Estimates, from a fitted model

ML-estimated fundamental gap [electronvolts]
Mn2Sb2S5 = 1.4
Cs0.04Li0.96Cl = 9.0
CeIr4Sb11Sn = 0.19
Cu1.83Rb0.17GeS3 (No. 9) = 1.6
Co0.31Eu0.69O = 1.1
SrSiAs2 = 1.4
Li8N2Se0.98S0.02 = 2.8
Li1.98K0.02O = 7.2